Estimates, from a fitted model

For each compound: ML-estimated fundamental band gap [eV]; ML-estimated ΔH_f [eV atom⁻¹]
BPTe0.08S3.92: 3.0 -0.40
Pr0.37Lu0.63VO4: 3.5 -3.13
rhombohedral BF2KO3Zn2 (R32, no. 155): 6.1 -2.46
BaBi0.4La1.6CoS5: 1.3 -1.81
I6K2Ti: 1.1 -1.22
Rb4Ca0.03Sr0.97O3 (Pbca): 2.9 -1.65
Cu2Zn0.82Cd0.18SnS4: 1.5 -0.59
orthorhombic BSe3Sm (Pna2_1, no. 33): 2.0 -1.20
monoclinic K2.2Li0.8Nd3P4S16 (C2/c, no. 15): 3.0 -1.28
SnS1.89Se0.11: 2.0 -0.52
BBiTe3: 0.45 -0.04
RbY0.99Lu0.01Se2O6: 4.9 -2.01
BrCuH3N: 3.5 -0.44
CuGa2PSe2: 1.7 -0.58
Ba2Cu0.94HgCo0.06O4.07: 1.6 -1.86
Cs3Sb0.29Bi1.71Cl9: 3.0 -1.62